{"compound": "LiNpClF₄", "space_group": "C2/m, no. 12", "method": "ML-HSE06", "predicted bandgap [eV]": 3.6}
{"compound": "YScNi₂Si₄", "space_group": "Amm2, no. 38", "method": "ML-r2SCAN", "plasma frequency [eV]": 4.6}
{"compound": "CaNiB", "space_group": "Imma, no. 74", "system": "(1 1 0) surface plane", "method": "ML-r2SCAN", "WF [eV]": 2.7}
{"compound": "SrScSn₂N₄", "space_group": "Imma, no. 74", "system": "(0 0 1) surface plane", "method": "ML-r2SCAN", "surface energy σ [J m-2]": 0.6}